{"compound": "Tl2ScSi4O10F", "space_group": "I4/m", "method": "ML-r²SCAN", "vibrational free energy (200 K) [meV/atom]": 67.7}
{"compound": "trigonal Mg2SrN2", "space_group": "P-3m1, trigonal", "method": "ML-r²SCAN", "vibrational free energy (200 K) [meV/atom]": 49.7}
{"compound": "hexagonal USc3O6F3", "space_group": "P63/m, hexagonal", "method": "ML-r²SCAN", "vibrational free energy (200 K) [meV/atom]": 51.8}
{"compound": "tetragonal LaGa2Cu5B2Ir4", "space_group": "P4/mmm, tetragonal", "method": "ML-r²SCAN", "vibrational free energy (200 K) [meV/atom]": 14.8}
{"compound": "LaAgCr2O8", "space_group": "I-4", "method": "ML-r²SCAN", "vibrational free energy (200 K) [meV/atom]": 53.7}
{"compound": "orthorhombic Rh3BeB2", "space_group": "Pna21, orthorhombic", "method": "ML-r²SCAN", "vibrational free energy (200 K) [meV/atom]": 51.2}
{"compound": "monoclinic AsSF", "space_group": "Cc, monoclinic", "method": "ML-r2SCAN+rVV10", "vibrational free energy (200 K) [meV/atom]": 17.4}
{"compound": "tetragonal ordered Ba0.5Ca0.5F2", "space_group": "P4/mmm, tetragonal", "method": "ML-r²SCAN", "vibrational free energy (200 K) [meV/atom]": 21.6}
{"compound": "orthorhombic Fe2CO", "space_group": "Pna21, orthorhombic", "method": "ML-r²SCAN", "vibrational free energy (200 K) [meV/atom]": 59.4}
{"compound": "tetragonal W2NdTlO8", "space_group": "P4/nnc, tetragonal", "method": "ML-r²SCAN", "vibrational free energy (200 K) [meV/atom]": 45.8}
{"compound": "hexagonal NiFeTmLaC4", "space_group": "P63/mmc, hexagonal", "method": "ML-r²SCAN", "vibrational free energy (200 K) [meV/atom]": 56.8}
{"compound": "monoclinic Al2LaAs3", "space_group": "Cc, monoclinic", "method": "ML-r2SCAN+rVV10", "vibrational free energy (200 K) [meV/atom]": 12.5}
{"compound": "monoclinic Sc2GaN3", "space_group": "Cm, monoclinic", "method": "ML-r²SCAN", "vibrational free energy (200 K) [meV/atom]": 63.6}
{"compound": "Hf3ReO8", "space_group": "R-3m", "method": "ML-r2SCAN+U+rVV10", "vibrational free energy (200 K) [meV/atom]": 58.0}
{"compound": "triclinic VTiBiO6", "space_group": "P-1, triclinic", "method": "ML-r²SCAN", "vibrational free energy (200 K) [meV/atom]": 55.0}
{"compound": "triclinic BiInSr16Sb6I8", "space_group": "P-1, triclinic", "method": "ML-r2SCAN+rVV10", "vibrational free energy (200 K) [meV/atom]": -27.9}